According to ML-r2SCAN, Hf3ZrNi2 [P4mm] has a predicted band gap of 0.0 eV.
According to ML-r2SCAN+rVV10 with HSE06 band edges, the Ti2AlN(0001) [P63/mmc]/Ba3MgNb2O9(11-20) [P-3m1] interface (remark: this method failed a lab check) has an electron barrier of 0.2 eV.
According to an ML model of the study of a defect (r2SCAN+rVV10, against HSE06's band edges, with one trapped carrier's self-interaction removed), P on Si's site in Be2SiS2Cl4 [Ibam] (remark: further charges may be stable) has a defect's formation energy in mid-gap, under the growth that favours it of 1.5 eV.
According to ML-r2SCAN, the (0001) facet of SrBe2WN4 [P31c, no. 159] has a surface energy of 1.0 J/m2.
According to ML-r2SCAN, a pair of Rh_Zn and Zn_Rh antisite defects in Te3Rh7Zn2 [R-3m, no. 166] (charge: 0) has an energy to exchange two nearby atoms of 0.9 eV.
At the ML-r2SCAN level, BaAl2O4 [C2] shows a formation energy of -3.3 eV/atom.
According to ML-r2SCAN, the LuB2/AlGaAs2(001) interface has an interface energy of 0.8 J/m².
At the ML-r2SCAN with HSE06 band edges level, the AuIn2/H-terminated diamond(110) interface (remark: this method failed a lab check) shows an electron barrier of 4.9 eV.